{"formula": "Y2ZrN", "sg": "Cmmm", "xc": "ML-r2SCAN", "speed of longitudinal sound waves [km s⁻¹]": 5.29}
{"formula": "Zr3Sc3Zn18PtRh7", "sg": "R3m", "xc": "ML-r2SCAN", "speed of longitudinal sound waves [km s⁻¹]": 4.93}
{"formula": "La2Pt6AsB", "sg": "I4mm", "xc": "ML-r2SCAN", "speed of longitudinal sound waves [km s⁻¹]": 4.03}
{"formula": "ordered Ba₀.₅Sr₃.₅CuIr₃", "sg": "Cm", "xc": "ML-r2SCAN", "speed of longitudinal sound waves [km s⁻¹]": 3.15}
{"formula": "SmY3Te4", "sg": "P21/m", "xc": "ML-r²SCAN+rVV10", "speed of longitudinal sound waves [km s⁻¹]": 3.91}
{"formula": "Co₂CaO₄", "sg": "P2₁/m", "xc": "ML-r²SCAN+U", "speed of longitudinal sound waves [km s⁻¹]": 7.72}
{"formula": "Bi₂Co₂Ca₂N", "sg": "P4/mbm", "xc": "ML-r2SCAN", "speed of longitudinal sound waves [km s⁻¹]": 3.84}
{"formula": "BaSr₂O₄", "sg": "I4/mmm", "xc": "ML-r2SCAN", "speed of longitudinal sound waves [km s⁻¹]": 5.15}
{"formula": "Pr2CuSnPt2Rh", "sg": "Imm2", "xc": "ML-r2SCAN", "speed of longitudinal sound waves [km s⁻¹]": 3.92}
{"formula": "SnPtSe₄", "sg": "P2/m", "xc": "ML-r²SCAN+rVV10", "speed of longitudinal sound waves [km s⁻¹]": 3.08}
{"formula": "SiV₂P₄O₁₄", "sg": "P1̄", "xc": "ML-r²SCAN+U", "speed of longitudinal sound waves [km s⁻¹]": 6.95}
{"formula": "Ca₇Cl₂F₁₂", "sg": "P6̄", "xc": "ML-r2SCAN", "speed of longitudinal sound waves [km s⁻¹]": 6.24}
{"formula": "Ag₂Sr", "sg": "Imma", "xc": "ML-r2SCAN", "speed of longitudinal sound waves [km s⁻¹]": 3.30}
{"formula": "AuCu₁₂In₇Sc₆Ca₂₈", "sg": "P3̄m1", "xc": "ML-r2SCAN", "speed of longitudinal sound waves [km s⁻¹]": 4.10}
{"formula": "Ti2W2C3", "sg": "C2/m", "xc": "ML-r2SCAN", "speed of longitudinal sound waves [km s⁻¹]": 6.74}
{"formula": "Ti3CoAl3Ge2", "sg": "P-62m", "xc": "ML-r2SCAN", "speed of longitudinal sound waves [km s⁻¹]": 6.69}